BeMgSn₂P₄ in I4̄
functional: ML-r2SCAN+rVV10
mean lattice thermal conductivity with one isotope of each element at 300 K by the Boltzmann equation in r2SCAN: 24 W/(m K)

Cd₂BeS₃ in P3₁, temperature: 300
functional: ML-DFT (r2SCAN)
mean lattice thermal conductivity with one isotope of each element at 300 K by the Boltzmann equation in r2SCAN: 6 W/(m K)

amorphous ZrO₂-ZnO (molar ratio 85:15)
functional: ML-r2SCAN+rVV10
remark: a learned potential made the glass
formation energy: -3.4 eV/atom

Ni₄Pd₃ in P4/nmm
functional: ML-DFT (r2SCAN)
formation energy: 0.0 eV/atom